ML-DFT-r2SCAN gives Ba4Ga3Si (Pmm2) a shear modulus G of 14.6 GPa.